Values estimated by a neural network:

[ML-r²SCAN with HSE06 band edges] Cu3SiO5 in P21/m, #11, chlorine replacing oxygen (Cl_{O}) (remark: further charges may be stable): (1+/0) CTL above the VBM = 2.17 eV
[ML-r²SCAN] MgTaNi2 in P4/mmm, #123: G = 56 GPa